Surrogate-model predictions for materials that may not exist (not calculations)

Task: estimate the ML-r2SCAN result for Sn$_{7}$Y$_{6}$SF$_{30}$ (space group No. 148).
Answer: vibrational free energy (200 K) 23.9 meV/atom

Q: What does ML-HSE06 give for a (210)-oriented surface of MgW$_{2}$N$_{6}$ (space group No. 31) (from the bulk band edges)?
A: The electron affinity is 3.88 eV.

Q: What does ML-r2SCAN give for Fe$_{15}$Ru$_{40}$In (space group No. 1)?
A: The largest atomic moment is 3.01 μB.

Task: estimate the ML-rev-vdW-DF2 result for BaScAu (space group No. 194).
Answer: density 6.95 g/cm³